Machine-learning estimates for possibly hypothetical materials (not simulated directly)

Se3 Si3 Sn2 Zn1 (P1̄, no. 2) / ML-DFT-HSE06 / ε_∞: 10
Ga4 Sn1 Te7 (Pmn2₁, no. 31) / ML-DFT-r2SCAN / ion-clamped dielectric constant (r²SCAN): 9
Hf1 O4 Ti1 (Cmmm, no. 65) / ML-HSE06, on the structure from r2SCAN / ε_∞: 5.1
Co11 O12 (P1̄, no. 2) / ML-HSE06, on the structure from r2SCAN+U / ε_∞: 5.7
Co1 F4 Tl2 (I4/mmm, no. 139) / ML-r2SCAN+U and HSE06 / ε_∞: 3.3
Ag2 Cs1 F9 Ra2 (C222₁, no. 20) / ML-DFT-HSE06 / ε_∞: 2.9
Ba3 N2 (C2/m, no. 12) / ML-DFT-r2SCAN / ion-clamped dielectric constant (r²SCAN): 8
Cd1 Fe2 S4 (P3̄m1, no. 164) / ML-HSEsol / ε_∞: 7.8
Hg1 S2 Se2 Zn3 (C2, no. 5) / ML-r2SCAN and HSE06 / ε_∞: 6.3
Bi1 O8 Si1 Sr2 Ta1 (C2/m, no. 12) / ML-DFT-HSE06 / ε_∞: 3.8
Ac1 Al1 O3 (Pnma, no. 62) / ML-DFT-r2SCAN / ion-clamped dielectric constant (r²SCAN): 4.2
F6 K2 Sn1 (P321, no. 150) / ML-DFT-HSE06 / ε_∞: 1.9
NdBi2O4Br (P4/mmm) / ML-DFT-r2SCAN / ion-clamped dielectric constant (r²SCAN): 5.4
O9 Sn1 V3 (Pmm2, no. 25) / ML-DFT-HSE06 / ε_∞: 3.8
F6 Zn1 Zr1 (R3̄, no. 148) / ML-DFT-r2SCAN / ion-clamped dielectric constant (r²SCAN): 2.2
Sr(IO₃)₂·H₂O (P2₁/c, no. 14) / ML-DFT-HSE06 / ε_∞: 3.2
Al1 S5 Sr2 Y1 (Cmc2₁, no. 36) / ML-DFT-r2SCAN / ε_∞: 4.9
Ba2 O12 Si3 Sr1 Y2 (Ia3̄d, no. 230) / ML-r2SCAN+U and HSE06 / ε_∞: 3.1
Be1 Ga1 Hf1 N3 (Cc, no. 9) / ML-DFT-r2SCAN / ε_∞: 5.8
Ca1 Mn2 N1 P1 (Cmcm, no. 63) / ML-r2SCAN and HSE06 / ε_∞: 11
Bi2 O6 Sr3 (P1̄, no. 2) / ML-DFT-r2SCAN / ε_∞: 3.8
O4 Si1 Sn2 (P4₂/mbc, no. 135) / ML-DFT-r2SCAN / ε_∞: 4.9
Sb2CNH3F14 (P21/m) / ML-DFT-HSE06 / ε_∞: 1.9
B2 F14 Ni1 V2 (R3̄, no. 148) / ML-DFT-r2SCAN / ion-clamped dielectric constant (r²SCAN): 2.4
Mg1 Mn2 O12 Si4 (C2, no. 5) / ML-DFT-HSE06 / ε_∞: 3.2
Ba4 O12 Ru3 Ti1 (R3̄m, no. 166) / ML-r2SCAN and PBEsol+U / ε_∞: 11
Bi1 Rh1 Te1 (P2₁3, no. 198) / ML-DFT-r2SCAN / ε_∞: 31
Ag1 F4 Sr1 (I4/mcm, no. 140) / ML-r2SCAN and HSE06 / ε_∞: 2.5
Al1 Sb1 Te1 Zn1 (Pca2₁, no. 29) / ML-HSE06, on the structure from r2SCANh / HSE06 electronic dielectric constant: 9
Na2HfSe3 (C2/m) / ML-DFT-r2SCAN / ion-clamped dielectric constant (r²SCAN): 6.1
GdY2SbO7 (Cmcm) / ML-DFT-r2SCAN / ε_∞: 4.1
BaLa2Be9Te12 (C2) / ML-DFT-r2SCAN / ion-clamped dielectric constant (r²SCAN): 8.0